Learned estimates of DFT results for real and hypothetical materials (not calculations):

## single-layer WSe2 in contact with Ni (111)
ML-r2SCAN+rVV10 results
unrelaxed separation energy per unit area: 1.07 J/m²

## single-layer SnSe in contact with Sn (101)
ML-r2SCAN+rVV10 results
unrelaxed separation energy per unit area: 0.54 J/m²